Neither calculated nor measured, every value below is a machine-learned model's estimate of what the named method would find. Some random noise has been added.

For the As-Cr pair (As_{Ge}–Crᵢ) in quartz-type germanium dioxide, we find the ML-estimated HSE06 hybrid DFT pairing energy (positive if bound) for neutral defects to be about 1.47 eV.
We consider Ni on B's site next to interstitial Ru in cubic BAs (F-43m), for which the ML-estimated HSE06 hybrid DFT binding energy (positive if they attract) (between neutral defects) is 1.67 eV.
The entry for a bromine atom occupying an oxygen lattice site next to an aluminum atom occupying a silicon lattice site in alpha-quartz SiO$_2$ records the ML-estimated HSE06 hybrid DFT binding energy of the complex for neutral defects (energy released on pairing) as 6.3 eV.
The ML-estimated HSE06 hybrid DFT functional places the association energy for neutral pair from neutral constituents (> 0 is attractive) for a vacancy–Bi defect pair (V_N–Bi_Si) in sinoite (disilicon dinitride oxide) at about 6.0 eV.
We report the ML-estimated HSE06 hybrid DFT pairing energy (> 0 is attractive) for neutral defects for a vacancy of Zn next to Hf on Zn's site in zinc-blende ZnS (F-43m) as about 4.4 eV.
The ML-estimated HSE06 hybrid DFT result for the binding energy (positive if they attract) (between neutral defects) of the complex formed by Cr incorporated on the Ti sublattice and Ag in an interstitial position (Cr_Ti–Ag_i) in rutile (titanium dioxide) is about 2.7 eV.
Next is the germanium-chromium pair (Ge_Al–Cr_i) in alpha-alumina, where ML-estimated HSE06 hybrid DFT puts the pair binding energy (positive means attraction) for neutral pair from neutral constituents at about 0.8 eV.
Evaluating the binding energy of the complex (neutral pair from neutral constituents, energy released on pairing) for H on O's site next to interstitial Ni in MgO (Fm-3m) with ML-estimated HSE06 hybrid DFT gives 4.6 eV.
Based on ML-estimated HSE06 hybrid DFT, the association energy for neutral defects (isolated defects minus complex) for the phosphorus–zirconium complex (P<sub>C</sub>–Zr<sub>i</sub>) in 4H-SiC (P6<sub>3</sub>mc, No. 186) is estimated at 0.7 eV.
The ML-estimated HSE06 hybrid DFT number for the binding energy (positive if they attract) (between neutral defects) of a nearest-neighbor Sb(B)–Mo(B) pair in BN (boron nitride) (F-43m, No. 216) is 0.4 eV.
Applied to a Ru-for-Ce substitution neighboring an Ag-for-Ce substitution in ceria (CeO$_{2}$), ML-estimated HSE06 hybrid DFT gives the pairing energy for neutral pair from neutral constituents (> 0 is attractive) as 0.4 eV.
The value we adopt for the ML-estimated HSE06 hybrid DFT binding energy of the complex for neutral pair from neutral constituents (positive = bound) of the Hf-In pair (Hfᵢ–In_Ca) in fluorite calcium fluoride is 1.78 eV.
